Machine-learning estimates:

| Crystal | Space group | Case | Theory | Remark | Result |
|---|---|---|---|---|---|
| CuHgBeAlTe4(010) surface | Pc | from the bulk band edges | ML-r2SCAN | - | E_vac − E_VBM 4.97 eV |
| La3Ge2B3Mo2Se3O14 | Cmc21 | missing O atom, at the chemical potential limit most favorable to the defect | ML-r²SCAN with HSE06 band edges | further charges may be stable | midgap formation energy 1.84 eV |
| (NH4)2(N2H6)(SO4)2 | Pnma | - | ML-HSE06 | - | predicted band-gap energy 7.30 eV |
| a-Te0.54Ge0.25Si0.21 | - | - | ML-r²SCAN+D3 | a learned potential made the glass | predicted bandgap energy with band tails omitted 1.13 eV |
| film of W(110) [Im-3m] on hexagonal CdS(10-10) | - | - | ML-r²SCAN+rVV10 with HSE06 band edges | this method failed a lab check | φBn 0.15 eV |
| In2IrAuGa4 | Amm2 | - | ML-r2SCAN | - | predicted band-gap energy 0.00 eV |
| β-gallia-structured Ga2O3(100) covered by NiAl(110) | - | - | ML-r²SCAN+rVV10 with HSE06 band edges | - | φBn 0.29 eV |
| Ga3BAs4(001) surface | I-42m | from the bulk band edges | ML-r2SCAN | - | E_vac − E_VBM 4.78 eV |
| SrNiP2O7 | P-1 | missing Ni atom, at the chemical potential limit most favorable to the defect | ML-r²SCAN with HSE06 band edges | further charges may be stable | midgap formation energy 0.93 eV |
| BaSrAuGa | Amm2 | - | ML-r2SCAN | - | modulus of rigidity 10.0 GPa |
| LuMg15Ga6Pd | Pm-3m | (310) surface | ML-r2SCAN | - | work function φ 3.74 eV |
| interface of In0.5Al0.5As0.5625P0.4375 with ZnS1−xTex (x = 0.625) grown on InP(001) | - | - | ML-HSE06 + SOC | this method failed a lab check | Ec(ZnS0.375Te0.625) - Ec(In0.5Al0.5As0.5625P0.4375) 0.17 eV |
| Cu3Te2(100) surface | P4mm | - | ML-r2SCAN | - | surface energy per unit area 0.31 J/m^2 |
| Ag4B9Se9 | I4/m | - | ML-r²SCAN+rVV10, quasi-harmonic to first order | - | mean linear thermal expansion coefficient at 300 K from r2SCAN 11.0 ×10⁻⁶ K⁻¹ |
| Ta(111)–1L ZrSe2 interface | - | - | ML-r²SCAN+rVV10 with HSE06 band edges | this method failed a lab check | φBn 0.41 eV |
| ordered GeTe0.25Se0.75(10-10) surface | P321 | from the bulk band edges | ML-r2SCAN | - | E_vac − E_VBM 4.67 eV |